# Surrogate-model predictions (not first-principles results)

Calculations on the Nb4N5/GaN(0001) interface with ML-r²SCAN yield an interface energy of 1.1 J/m².
With ML-r²SCAN, we obtain for the HfPt3/ZnTe(001) interface an interface energy of 1.3 J/m².
Calculations on the Ti5Ge3/AlGaN2(000-1) interface with ML-r²SCAN yield an interface energy of 0.5 J/m².
Calculations on the YCu2/4H-SiC(000-1) interface with ML-r²SCAN yield an interface energy of 1.2 J/m².
Calculations on the TiNi3/AlGaN2(0001) interface with ML-r²SCAN yield an interface energy of 1.7 J/m².
Calculations on the SrVO3/Ga2AsSb(110) interface with ML-r²SCAN yield an interface energy of -0.2 J/m².
With ML-r²SCAN, we obtain for the EuSi2/AlGaN2(000-1) interface an interface energy of 0.8 J/m².
Calculations on Sb on InP(001) with ML-r²SCAN yield an interface energy of 0.6 J/m².
With ML-r²SCAN, we obtain for the Nb3Te4/Si(001) interface an interface energy of 1.0 J/m².
With ML-r²SCAN, we obtain for MgCu2 on Si(111) an interface energy of 0.6 J/m².
With ML-r²SCAN, we obtain for the FeAl/SiGe(001) interface an interface energy of 0.9 J/m².
With ML-r²SCAN, we obtain for the CaGe/SiGe(110) interface an interface energy of 0.6 J/m².